Estimates for ideal, clean interfaces

Formula; Method; Separation work [J/m²]
hexagonal Dy (0001) with a hexagonal Pm (0001) overlayer; surrogate r2SCAN+rVV10; 2.25